Estimates from a network trained on simulations for known or invented materials (not first-principles results).

When amorphous La75S25 oxide is calculated with ML-r2SCAN+rVV10 (remark: a learned potential made the glass), the mass density ρ_m is 5.61 g/cm^3.
When a-Sb51P16Te12Se21 (at.%) is calculated with ML-r2SCAN+rVV10 (remark: a learned potential made the glass), the mass density ρ_m is 5.47 g/cm^3.
When a-In2O3–La2O3 (67 mol% In2O3, 33 mol% La2O3) is calculated with ML-r2SCAN+rVV10 (remark: a learned potential made the glass), the mass density ρ_m is 6.59 g/cm^3.
We ran ML-r2SCAN+rVV10 on a-SiO2–B2O3–TiO2–CaO (60.1 mol% SiO2, 9.3 mol% B2O3, 17.5 mol% TiO2, 13.1 mol% CaO) (remark: a learned potential made the glass) and found that its mass density ρ_m is 2.51 g/cm^3.
When a-Hf0.88Al0.12O1.34N0.4 is calculated with ML-r2SCAN+rVV10 (remark: a learned potential made the glass), the mass density ρ_m is 9.24 g/cm^3.
We ran ML-r2SCAN+rVV10 on a-Ge30Si35Se35 (at.%) (remark: a learned potential made the glass) and found that its mass density ρ_m is 3.97 g/cm^3.
We ran ML-r2SCAN+rVV10 on a-SiO2–B2O3–TiO2–CaO (74.1 mol% SiO2, 5.8 mol% B2O3, 11.6 mol% TiO2, 8.5 mol% CaO) (remark: a learned potential made the glass) and found that its mass density ρ_m is 2.38 g/cm^3.
When a-P13Te45Se42 (at.%) is calculated with ML-r2SCAN+rVV10 (remark: a learned potential made the glass), the mass density ρ_m is 4.85 g/cm^3.
We ran ML-r2SCAN+rVV10 on amorphous Si63Zr26B11 oxide (remark: a learned potential made the glass) and found that its mass density ρ_m is 2.92 g/cm^3.
When a-Hf0.81Zr0.08Y0.07Si0.04O1.31N0.44 is calculated with ML-r2SCAN+rVV10 (remark: a learned potential made the glass), the mass density ρ_m is 8.92 g/cm^3.
When a-Zn32Ga18Sb9Se41 (at.%) is calculated with ML-r2SCAN+rVV10 (remark: a learned potential made the glass), the mass density ρ_m is 5.16 g/cm^3.
We ran ML-r2SCAN+rVV10 on a-PbO–TeO2–B2O3–SiO2 (63.5 mol% PbO, 24.3 mol% TeO2, 5.8 mol% B2O3, 6.3 mol% SiO2) (remark: a learned potential made the glass) and found that its mass density ρ_m is 7.01 g/cm^3.